Values estimated by a neural network for materials that may not exist (not calculations):

Compound, Symmetry, Functional, Remark, Estimated band gap [eV]
cubic CuZr4S8, F-43m, ML-HSE06 hybrid DFT, -, 0.0
monoclinic In2SbSe5, C2/m, ML-HSE06 hybrid DFT, -, 0.8
triclinic Tm16Cu7Rh(SeO4)8, P1, ML-HSE06 hybrid DFT, 4f levels left out, 1.4
cubic ordered MgSe0.75S0.25, P-43m, ML-HSE06 hybrid DFT, -, 3.7